Estimates, from a fitted model

# ML-estimated band gap energy [eV]; ML-estimated elastic modulus [GPa]; ML-estimated low-frequency dielectric constant; ML-estimated maximum zone-centre phonon frequency [cm⁻¹]; ML-estimated melting temperature [K]
CdH2S2: 3.64, 24.2, 8.2, 2685, 694
indium mercury iodide (In2HgI4): 1.99, 18.4, 17.5, 169, 538
CaCu3Ti3.92V0.08O12: 1.59, 265, 131, 764, 1821
Na2TiF2Te2O6: 3.54, 66, 15.3, 811, 942
niobium thallium oxide (NbTl5O5): 2.22, 29.5, 22.5, 640, 872
K15Sr2In3Ge2O18: 3.41, 53, 9.3, 680, 1235
beryllium phosphide: 1.56, 178, 11.1, 677, 1981
tetragonal Ca4In2Se5S1.7O0.3 (space group P4/mbm, tetragonal): 2.52, 56, 12.9, 384, 1388
Te0.9Pt0.1H3CCl3: 2.28, 11.8, 4.90, 2673, 356
CsYbO2: 4.24, 100, 15.9, 508, 1961
iridium gallium sulfide (Ir6Ga32S21): 1.92, 105, 15.9, 358, 1325
sodium rubidium niobium oxide (Na0.8Rb0.2NbO3): 3.43, 141, 62, 837, 1465
BaGd2Ti3O10: 3.39, 202, 73, 833, 1945
SrAu2S1.98Te0.02: 2.38, 36.6, 12.4, 334, 1288
WO0.2S1.8: 2.00, 108, 11.5, 551, 1597
lanthanum copper mercury sulfide (LaCuHgS3): 1.99, 69, 18.0, 322, 1269